# Surrogate-model predictions for possibly hypothetical materials

mercury selenide in P3₂21, La incorporated on the Hg sublattice, in the growth that favours it most
functional: ML-r2SCAN+rVV10 with HSE06 band edges
remark: further charges may be stable
defect formation energy E^f for a mid-gap Fermi level: 0.91 eV

germanium dioxide in C2/c, C interstitial defect
functional: an ML model of the study of a defect (r2SCAN, against HSE06's band edges)
remark: further charges may be stable
energy of formation of the defect with the Fermi energy at the gap centre, in the growth limit that favours it: 3.33 eV

BaNbSbO₆ in P3̄1c, Au incorporated on the Sb sublattice, in the growth that favours it most
functional: ML-r2SCAN with HSE06 band edges
remark: further charges may be stable
defect formation energy E^f for a mid-gap Fermi level: 2.93 eV

Cu₄CdZnGe₂O₈ in P2, Ge vacancy defect, in the growth that favours it most
functional: ML-r2SCAN with HSE06 band edges
remark: further charges may be stable
defect formation energy E^f for a mid-gap Fermi level: 4.32 eV

Be₄CdPo₄Te in I4̄, H interstitial defect
functional: an ML model of the study of a defect (r2SCAN, against HSE06's band edges)
remark: further charges may be stable
energy of formation of the defect with the Fermi energy at the gap centre, in the growth limit that favours it: 1.28 eV

Cs3As2Br9 in P-3m1, C on As's site, in the growth that favours it most
functional: ML-r2SCAN+rVV10 with HSE06 band edges
remark: further charges may be stable
defect formation energy E^f for a mid-gap Fermi level: 2.85 eV

Ca₅Bi₂I₄ in P2/m, Cl interstitial defect
functional: an ML model of the study of a defect (r2SCAN+rVV10, against HSE06's band edges)
remark: further charges may be stable
energy of formation of the defect with the Fermi energy at the gap centre, in the growth limit that favours it: 1.18 eV

Ag2HgSiTe2Se2 in C2, interstitial H
functional: an ML model of the study of a defect (r2SCAN+rVV10, against HSE06's band edges)
remark: further charges may be stable
energy of formation of the defect with the Fermi energy at the gap centre, in the growth limit that favours it: 1.26 eV

PtSi₆₄ in R3̄m, Co interstitial defect
functional: an ML model of the study of a defect (r2SCAN, against HSE06's band edges)
remark: further charges may be stable
energy of formation of the defect with the Fermi energy at the gap centre, in the growth limit that favours it: 2.25 eV

ZnTiO3 in R3c, Al on Zn's site
functional: an ML model of the study of a defect (r2SCAN, against HSE06's band edges)
remark: further charges may be stable
energy of formation of the defect with the Fermi energy at the gap centre, in the growth limit that favours it: -0.68 eV

YMg₂TaO₆ in Pc, H interstitial defect, in the growth that favours it most
functional: ML-r2SCAN with HSE06 band edges
remark: further charges may be stable
defect formation energy E^f for a mid-gap Fermi level: 0.84 eV

CrCoGe in Pnma, Fe on Co's site, in the growth that favours it most
functional: ML-r2SCAN with HSE06 band edges
remark: further charges may be stable
defect formation energy E^f for a mid-gap Fermi level: 0.51 eV

C13H13BrN2O3 in P-1, N on Br's site, in the growth that favours it most
functional: ML-r2SCAN with HSE06 band edges
remark: further charges may be stable
defect formation energy E^f for a mid-gap Fermi level: 2.39 eV

ZnInS₂Cl in P4̄, Li incorporated on the Zn sublattice
functional: an ML model of the study of a defect (r2SCAN, against HSE06's band edges, with one trapped carrier's self-interaction removed)
remark: further charges may be stable
energy of formation of the defect with the Fermi energy at the gap centre, in the growth limit that favours it: 0.65 eV

Ba₂PaAl₄CoO₁₂ in R3̄, Au incorporated on the Ba sublattice
functional: an ML model of the study of a defect (r2SCAN, against HSE06's band edges)
remark: further charges may be stable
energy of formation of the defect with the Fermi energy at the gap centre, in the growth limit that favours it: 3.03 eV

KCdYGe₂O₇ in P2₁/c, N incorporated on the O sublattice, in the growth that favours it most
functional: ML-r2SCAN with HSE06 band edges
remark: further charges may be stable
defect formation energy E^f for a mid-gap Fermi level: 2.87 eV

zinc silicate in Pnma, O interstitial, in the growth that favours it most
functional: ML-r2SCAN with HSE06 band edges
remark: further charges may be stable
defect formation energy E^f for a mid-gap Fermi level: 3.22 eV

tribarium silicate in I4/mcm, Mg interstitial defect, in the growth that favours it most
functional: ML-r2SCAN with HSE06 band edges
remark: further charges may be stable
defect formation energy E^f for a mid-gap Fermi level: 2.68 eV

U₃Be₂O₁₁ in Cmme, U vacancy defect, in the growth that favours it most
functional: ML-r2SCAN with HSE06 band edges
remark: further charges may be stable
defect formation energy E^f for a mid-gap Fermi level: 6.98 eV

Mo3GeO8 in Immm, interstitial Ga
functional: an ML model of the study of a defect (r2SCAN, against HSE06's band edges)
remark: further charges may be stable
energy of formation of the defect with the Fermi energy at the gap centre, in the growth limit that favours it: 2.63 eV

K4CaP14 in P1, K vacancy, in the growth that favours it most
functional: ML-r2SCAN+rVV10 with HSE06 band edges
remark: further charges may be stable
defect formation energy E^f for a mid-gap Fermi level: 0.56 eV

Si₁₃As₉ in P2/m, Si-on-As antisite, in the growth that favours it most
functional: ML-r2SCAN with HSE06 band edges
remark: further charges may be stable
defect formation energy E^f for a mid-gap Fermi level: 0.77 eV

Sr21HfMg7Tl2O31 in Cmmm, interstitial Sr, in the growth that favours it most
functional: ML-r2SCAN with HSE06 band edges
remark: further charges may be stable
defect formation energy E^f for a mid-gap Fermi level: 4.18 eV

zinc metastannate in R3c, Na interstitial defect
functional: an ML model of the study of a defect (r2SCAN, against HSE06's band edges)
remark: further charges may be stable
energy of formation of the defect with the Fermi energy at the gap centre, in the growth limit that favours it: 0.93 eV